Surrogate-model predictions

compound & space group & system & theory & remark & (6+/4+) charge transition level above the VBM [eV] \\
\hline
HfO$_2$ (hafnium dioxide) & #29 & O-site F adjacent to O-site As & ML-predicted HSE06 & shallow levels aren't counted & 1.49 \\